At the ML-r2SCAN level, the (111) surface of AcInGe (Cmcm) shows a surface energy per unit area of 0.68 J m⁻².